Predictions of a model fitted to DFT for real and hypothetical materials:

When non-crystalline Ge–As–Te–Se (37 at.% Ge, 34 at.% As, 13 at.% Te and 16 at.% Se) is calculated with ML-r2SCAN+D3 (remark: a learned potential made the glass), the energy of formation (E_form) is 0.0 eV per atom. When La2FeGe2Pt (1 0 0) (#25) is calculated with ML-DFT-r2SCAN, the work function Φ is 3.3 eV. We ran ML-DFT-r2SCAN on a-Fe–Co–B (79 at.% Fe, 10 at.% Co and 11 at.% B) (remark: a learned potential made the glass) and found that its density (d) is 7.6 g/cm3. We ran ML-DFT-r2SCAN on K3Hf3W2N9 (#64) and found that its bulk modulus K is 85 GPa. When Ta4AlGa3Co4S20 (P1) is calculated with ML-r2SCAN+rVV10 (remark: without LO-TO splitting), the ω_max(Γ) is 466 cm-1. We ran ML-DFT-r2SCAN on K2HfSi3O9 (#176) (300 K) and found that its isotopically pure lattice thermal conductivity is 1.7 W/m-K. When a H interstitial (H_{i}) in Ag2P3 (#12) is calculated with ML-DFT-HSE06 (remark: further charges may be stable), the charge-state transition level (0/+1) referenced to the VBM is 1.0 eV. When ZrNi3/Si(111), with Pd segregated at the interface is calculated with ML-DFT-r2SCAN, the γ_int is -0.1 J/m2. When scandium in copper at 450 K is calculated with ML-DFT-r2SCAN, the grain boundary segregation free energy is -0.9 eV. We ran ML-r2SCAN+rVV10 on KLaTe3S (Cc) and found that its hole eff. mass is 0.9 m_e. We ran an ML model of a dielectric-dependent hybrid + SOC on the SrxCa1−xZrO3 (x = 0.5)/SrHfO3 heterojunction, strained to KTa0.25Sb0.75O3 (001) (remark: this method failed a lab check) and found that its CBO (SrHfO3 relative to Sr0.5Ca0.5ZrO3) is 0.4 eV. We ran ML-RPBE on Li2Rh3 (0001) (#166) and found that its E_ads of CO (RPBE) is -1.6 eV.